Crystal  Symmetry  Case  Functional  Remark  Result
trigonal Al12Zn11Au7Pd17V  P3m1, No. 156  -  ML-r²SCAN  -  bulk modulus B 150 GPa
tetragonal Li2Y5Te  I4/mcm, No. 140  (Li_Te + Te_Li) defect complex, charge: 0  ML-r²SCAN  -  energy required to interchange two atoms on nearby lattice sites 0.91 eV
barium orthostannate (001) (I4/mmm)/VFeSb(110) (F-43m)  -  -  ML-r2SCAN+rVV10  this method failed a lab check  work of separation 0.99 J/m²
β-(AlxGa1−x)2O3 (x = 0.375)/β-(AlxIn1−x)2O3 (x = 0.75) heterojunction on a (001) β-Al0.25Ga1.75O3 substrate  -  -  an ML model of a dielectric-dependent hybrid + SOC  this method failed a lab check  valence band offset of the first layer with respect to the second layer 0.17 eV